Estimates, from a fitted model

Each compound, then its ML-estimated atomic volume [Å³ per atom]
NaMgFe2F9 [C2221] | 12.5
ReNi2 | 12.1
MnAg(SO4)2 [P21/c] | 12.5
TbPdMg | 22
Na2IrF6 | 13.2